Machine-learning estimates, not calculations

1. orthorhombic RuB2(110)/cubic YPt3(100): ML-r²SCAN+rVV10 work of separation 4.07 J/m²